A fitted model's guesses for known or invented materials:

| formula | symmetry | method | result |
|---|---|---|---|
| NbMn2Sn9 | P4/mmm | ML-DFT-r2SCAN | ωp,max 3.50 eV |
| Ag2 Au1 Rh2 | P4/mbm, #127 | ML-DFT-r2SCAN | C66 49.3 GPa |